Approximate values from a learned model for possibly hypothetical materials (not calculations):

[ML-r2SCAN+rVV10] NbCoTlSe3(111) (P21/m), from the bulk band edges: VBM depth below vacuum = 4.75 eV